{"compound": "tetragonal Nb5Se4(100) contact on hexagonal BAs(0001), lattice match 2", "method": "ML-r²SCAN+rVV10 with HSE06 band edges", "remark": "this method failed a lab check", "barrier height Φ_Bn [eV]": 0.87}
{"compound": "cubic LaTe(100) contact on hexagonal CaP(10-10)", "method": "ML-r²SCAN+rVV10 with HSE06 band edges", "remark": "this method failed a lab check", "barrier height Φ_Bn [eV]": 0.19}